* Tm₂W(MoO₄)₂(TeO₃)₂ (space group P1̄), at T = 300 K: ML-r2SCAN lattice thermal conductivity in 100 nm grains 1.96 W/(m K)
* CsThSnP3 (space group Cmcm), at 300 K: ML-r2SCAN lattice thermal conductivity in 100 nm grains 1.87 W/(m K)
* BeAlVO₄ (space group P4₁22), at T = 300 K: ML-r2SCAN lattice thermal conductivity in 100 nm grains 16.4 W/(m K)
* VO(AsO₄) (space group P4/n), at T = 300 K: ML-r2SCAN lattice thermal conductivity in 100 nm grains 6.4 W/(m K)
* Ag3Y3USe8 (space group R-3m), at 300 K: ML-r²SCAN+rVV10 lattice thermal conductivity in 100 nm grains 0.60 W/(m K)
* Si₇Se₄S₁₀ (space group Immm), at T = 300 K: ML-r²SCAN+rVV10 lattice thermal conductivity in 100 nm grains 2.79 W/(m K)
* Ca₂GaSbN₄ (space group Pmn2₁), at T = 300 K: ML-r2SCAN lattice thermal conductivity in 100 nm grains 9.0 W/(m K)
* Sr₅Ca₅Ni₂O₁₂ (space group C2/m), at T = 300 K: ML-r²SCAN+U lattice thermal conductivity in 100 nm grains 2.33 W/(m K)
* CaZn2TeO6 (space group C2/c), at 300 K: ML-r2SCAN lattice thermal conductivity in 100 nm grains 3.43 W/(m K)
* MgFeZr4O10 (space group Amm2), at 300 K: ML-r²SCAN+U lattice thermal conductivity in 100 nm grains 3.72 W/(m K)
* Rb2TeO4 (space group Pbam), at 300 K: ML-r2SCAN lattice thermal conductivity in 100 nm grains 1.29 W/(m K)
* TaAsO₄ (space group P2₁/c), at T = 300 K: ML-r²SCAN+U lattice thermal conductivity in 100 nm grains 2.55 W/(m K)